Estimated by a model fitted to DFT

## Co(100) (Fm-3m) grown on LaS(100) (Fm-3m)
surrogate r2SCAN+rVV10 results
W_sep: 1.97 J/m^2